Surrogate-model predictions.

Q: What does ML-r2SCAN+rVV10 give for SrSb2F12 [P-1]?
A: The average electron effective mass is 0.8 m0.

Task: estimate the ML-r2SCAN on a learned potential's paths result for migration of the calcium vacancy in CaSiO₃ [C2/c, monoclinic] (ion charge: 2, path: the easiest).
Answer: activation barrier for hopping 1.5 eV

Q: What does ML-r2SCANh give for Zn₄GaAlAs₂Se₄ [C2, monoclinic]?
A: The formation energy from the elements is -0.8 eV/atom.

Task: estimate the ML-r2SCAN+rVV10 result for YH₂(111) [Fm3̄m] on top of InGaP₂(100) [P4̄m2] [zincblende (110)], lattice match 2 (remark: this method failed a lab check).
Answer: ideal work of separation (W_sep) 1.4 J m-2

Q: What does ML-r2SCAN give for a neutral Ir vacancy in BaNiIrSn2 [P63/mmc] (Ir-rich)?
A: The E_form is 0.6 eV.

Q: What does ML-r2SCAN give for Al at infinite dilution in Ti [P6₃/mmc, hexagonal]?
A: The enthalpy of solution from the pure element is -1.0 eV.

Q: What does ML-HSE06 give for TeSiO₄ [I4₁md, tetragonal]?
A: The formation energy from the elements is -1.6 eV/atom.

Q: What does ML-r2SCAN+rVV10 give for a (001)-oriented surface of Mo(C₄H₈O₂)Br₂·2H₂O [P2₁/c, monoclinic]?
A: The IP is 5.6 eV.

Task: estimate the ML-r2SCAN result for PtRu/ZrO₂, interfacial oxygen 4.5 nm⁻² (remark: a learned potential made the glass).
Answer: unrelaxed W_sep 2.3 J m-2

Q: What does ML-r2SCAN+rVV10 with HSE06 band edges give for the ThO₂(110) (fluorite type)–Os(0001) interface?
A: The n-type barrier height is 3.3 eV.

Task: estimate the ML-r2SCAN+rVV10 with HSE06 band edges result for magnesium-site gadolinium in MgAl₂S₄ [R3̄m, rhombohedral] (at the chemical potential limit most favorable to the defect) (remark: further charges may be stable).
Answer: E_form (E_F at midgap) -0.1 eV

Task: estimate the ML-r2SCAN result for a-SiO₂/a-HfO₂ (oxide layer: 75% Cs + 25% Pb) (remark: a learned potential made the glass; this method failed a lab check; the HfO2 is largely crystalline).
Answer: ΔV_th -1.96 V